Machine-learning estimates, not calculations

triclinic HfZrO4(001) [baddeleyite (001)]/orthorhombic K2PtS2(001) by ML-predicted r²SCAN+rVV10 => work of separation 0.5 J/m²
orthorhombic Sr2Sn(101)/scheelite-type SrZnF4(101) by ML-predicted r²SCAN+rVV10 => work of separation 2.1 J/m²
Mo(110) on Al2O3(11−20) (corundum structure) by ML-predicted r²SCAN+rVV10 (remark: this method failed a lab check: a work of adhesion's change between two substrates) => work of separation 2.1 J/m²
tetragonal CuAl2(101)/α-Pt2Si(100) by ML-predicted r²SCAN+rVV10 => work of separation 3.1 J/m²
Fd-3m Si(100) on Pm-3m KTaO3(100) by ML-predicted r²SCAN+rVV10 => work of separation 1.6 J/m²
ilmenite-type CaSnO3(10-14)/hexagonal WS2(0001) by ML-predicted r²SCAN+rVV10 => work of separation 0.4 J/m²
monoclinic MgV2O6(001)/orthorhombic Ca2SiO4(110) by ML-predicted r²SCAN+rVV10 => work of separation 1.1 J/m²
orthorhombic YGe3(001)/hexagonal Mo2GaC(0001) by ML-predicted r²SCAN+rVV10 => work of separation 3.7 J/m²